In place of calculations or measurements, all entries below give a machine-learned model's estimate of what the named method would yield. Some random noise has been added.

With the ML-predicted r2SCAN functional, the segregation energy per atom (most stable interface position minus a position inside the semiconductor) for a single P atom replacing Si sitting between the Lu film and the Si(111) surface (remark: an idealized interface) works out to about -1.0 eV.
Applied to the Se-on-Te substitution paired with an interstitial Hf atom at nearest-neighbour distance in zinc-blende CdTe, ML-predicted HSE06 gives the pair binding energy (neutral charge states, negative if unbound) as 0.7 eV.
The ML-predicted r2SCAN functional places the bulk-to-interface segregation energy for Sb at a site normally held by Si at the interface that Si(111) forms with Er5Si3 (remark: an idealized interface) at about -2.1 eV.
The ML-predicted r2SCAN value of the segregation energy (dopant energy at the best interface site minus that inside the semiconductor) for Ni2In3 on Si(001) with a single Mg atom replacing Si at the interface (remark: an idealized interface) is -3.08 eV.
If ML-predicted HSE06 is used for the Mn_i defect directly beside one vanadium atom in an interstitial position in germanium, the resulting complex binding energy (sum of the two neutral formation energies minus that of the neutral pair) is 2.6 eV.
Turning to the Bi_O substitutional defect adjacent to interstitial F in Hf0.5Zr0.5O2 in hafnia's polar orthorhombic form, with Hf and Zr in alternate (001) planes, the ML-predicted HSE06 defect binding energy (pair and separate parts all uncharged, positive means bound) amounts to 1.7 eV.
We consider the Al interstitial at the boundary between Si(111) and a film of VGe2 (remark: an idealized interface), for which the ML-predicted r2SCAN best-site segregation energy is -3.0 eV.
The ML-predicted HSE06 result for the neutral-state binding energy of one Cu atom in place of a host Si atom paired with a single N atom replacing Si at nearest-neighbour distance in silicon is 2.0 eV.
The ML-predicted HSE06 prediction for the neutral-pair binding energy (positive when the pair is more stable than its separate neutral parts) of a complex of Bi occupying one O site and a single Mn interstitial at nearest-neighbour separation in rutile SnO2 is about 0.7 eV.
Entry for Al at a site normally held by Ge paired with Cd at a site normally held by Si at nearest-neighbour distance in SiGe, ordered as zinc blende (the real alloy is random): ML-predicted HSE06 pairing energy (isolated neutral defects minus neutral pair, positive if bound) = about 0.47 eV.
Method: ML-predicted r2SCAN+rVV10; property: relaxed separation work; structure: the interface between TiAl(101) and orthorhombic perovskite-type CaZrO3(001) containing 2.2e14 atoms/cm² of F (remark: this method failed a lab check: a work of adhesion's change between two substrates); value: 1.7 J/m2.
The work of separation (relaxed, with the impurity staying on whichever surface gives the lower energy) obtained with ML-predicted r2SCAN+rVV10 for the Sn(100)/rock salt-type ZrN(001) junction incorporating 8.6 atoms of O per square nanometre (remark: this method has passed no lab check, and failed one on pairs that react) is 0.5 J/m².
Q: What is the ML-predicted HSE06 pair binding energy for Cl substituting for O and the vanadium-on-Ge substitution on neighbouring sites in rutile GeO2 (remark: all defects neutral)? A: 1.0 eV.
We consider a complex of one Pt atom in an interstitial position and the B_i defect at nearest-neighbour separation in In0.5Ga0.5As, with In and Ga in alternate (001) planes (the real alloy is mostly random) (remark: all defects neutral), for which the ML-predicted HSE06 defect-pair binding energy is about 1.8 eV.
Property: segregation energy per atom (most stable interface position minus a position inside the semiconductor); system: an extra N atom between lattice sites located at the Si(110)/Ta boundary (remark: an idealized interface); ML-predicted r2SCAN value: -1.7 eV.
With the ML-predicted r2SCAN functional, the separation energy per unit area (after relaxation, impurity kept on the side that minimizes the energy) for an overlayer of Na(110) on TaN-ended ε-TaN-type TaN(0001) with 2.1 atoms/nm² of F at the buried interface (remark: not checked against measurements) works out to about 1.6 J/m2.
